# Properties predicted by machine learning (not calculations)

InB$_{3}$N$_{4}$ [Pmmm], Sn$_\text{In}$ by ML-r2SCAN with HSE06 band edges (remark: further charges may be stable) → (+/0) level relative to the valence band maximum 2.49 eV
CdSnAsP [I2$_{1}$2$_{1}$2$_{1}$], F$_\text{i}$ by an ML model of the study of a defect (r2SCAN+rVV10, against HSE06's band edges) (remark: further charges may be stable) → formation energy of the defect with the Fermi level at mid-gap, under growth conditions that favour it 1.06 eV
Tl$_{2}$SrSe$_{2}$ [P6$_{3}$mc] by ML-rev-vdW-DF2 → ΔE$_{f}$ -1.02 eV/atom
Pnma SnS(100) on R-3m Bi(01-12) by ML-r2SCAN+rVV10 (remark: this method failed a lab check) → interface separation energy 0.43 J/m²
amorphous Mo62Bi12W26 by ML-r²SCAN (remark: a learned potential made the glass; the modulus is about 15% above a fully relaxed glass's) → modulus of elasticity in tension 139 GPa
(BaO)$_{0.605}$(PbO)$_{0.369}$(Bi$_{2}$O$_{3}$)$_{0.026}$ glass by ML-r2SCAN+rVV10 (remark: a learned potential made the glass) → density 6.62 g/cm3
Zr5Ta15Si3GeSb8 [I4/mcm], (112) surface by ML-r²SCAN → surface energy per unit area 1.69 J/m²
Zr$_{3}$Sn$_{7}$O$_{20}$ [Cmmm] by ML-r²SCAN → estimated band-gap energy 2.61 eV
cubic TiN(100) deposited on rhombohedral Al$_{2}$O$_{3}$(0001) by ML-r2SCAN+rVV10 (remark: this method failed a lab check) → interface separation energy 1.27 J/m²
P63mc CdS(10-10) on Fm-3m K2S(110) by ML-r2SCAN+rVV10 with HSE06 band edges → ΔE$_{v}$ (film relative to the substrate) -0.19 eV
Hf$_{6}$Nb$_{2}$Ni$_{3}$Ir$_{7}$Ru$_{2}$ [P$\bar{4}$2m] by ML-r²SCAN → bulk modulus K 236 GPa
LiTlHgZnS$_{4}$ [I$\bar{4}$] by ML-r²SCAN (remark: without LO-TO splitting) → highest optical phonon frequency at Γ 365 1/cm